Estimates for ideal, clean interfaces

Nb (111)/Ir (100) interface by ML-r²SCAN+rVV10 -> work of separation 5.64 J/m²
Fm-3m BaSe(100) on I-42d AgAlTe2(101) by ML-r²SCAN+rVV10 -> work of separation 0.47 J/m²
V$_2$GaC (10$\bar{1}$0)/cubic La (111) interface by ML-r²SCAN+rVV10 -> work of separation 2.23 J/m²
C2/m NbSb2(10-1) on Fm-3m ThN(100) by ML-r²SCAN+rVV10 -> work of separation 1.72 J/m²